Rough figures, taken from calculations and perturbed at random

Formula, Symmetry, System, Theory, Remark, Result
BN, P63/mmc, "P_int(-1), hexagonal", approximate HSE06, -, migration energy (within the (0 0 1) plane) 0.74 eV
YOF, R-3m, "Sb atom at an interstitial site in charge state +5, rhombohedral", approximate r2SCAN, "r2SCAN's barrier changed by +0.55 eV from the smaller supercell to the larger, so it may not be converged in the cell's size; In r2SCAN a form with the displaced host atom further from the guest, or the host further rearranged, lies up to 0.5 eV below the lowest compact form; In r2SCAN the search met a form with two or more host atoms on other elements' sites, 2.2 eV under the path's top; The r2SCAN search in 96 sites also met a path whose top is at only about 1.3 eV; The lowest form's or the saddle's largest moves, in the smaller cell and then in HSE06, add up to over 0.8 Å, so HSE06's value is less sure", migration energy (within the (0 0 1) plane) 2.37 eV
ZrO2, P21/c, "Nb_Zr + V_Zr complex with charge -3, monoclinic", approximate r2SCAN, -, migration enthalpy (along [0 0 1]) 2.77 eV
WSe2, P63/mmc, "0 state of Ru(i), bulk 2H, unpaired electrons: 2", approximate r2SCAN, -, rate-limiting migration barrier (within the (0 0 1) plane) 1.11 eV
TiSi2, Fddd, "Ga hopping via vacancies, C54, on Ti's site, paired with a vacancy of Ti", approximate r2SCAN, -, hopping barrier for long-range diffusion (along [1 0 -1]) 3.6 eV
SiC, P63mc, "O migration by the interstitial mechanism, 4H, charge 0", approximate r2SCAN, -, migration barrier (within the (0 0 1) plane) 2.98 eV